Estimated by a model fitted to DFT

## α-Al2O3, Nb at a site normally held by Al next to Cl at a site normally held by O
ML-HSE06 results
defect-pair binding energy for Cl_O(+1) + Nb_Al(0) → Cl_O–Nb_Al(+1): 0.44 eV

## monoclinic HfO2 in P21/c, complex of Mn at a site normally held by Hf and Ba at a site normally held by Hf at nearest-neighbour separation
ML-HSE06 results
binding energy (positive if they attract) (Ba_Hf(0) + Mn_Hf(+1) → Ba_Hf–Mn_Hf(+1)): 1 eV

## alpha-quartz SiO2 in P3221, interstitial Fe and Na at an interstitial site on neighbouring sites
surrogate HSE06 results
fixed-charge binding energy for Fe_i(+1) + Na_i(+1) → Fe_i–Na_i(+2): -1.05 eV

## β-Si3N4, As substituting for Si with the Ga-on-Si substitution as its nearest neighbour
ML-predicted HSE06 results
binding energy when E_F lies at the conduction band's bottom: -1.42 eV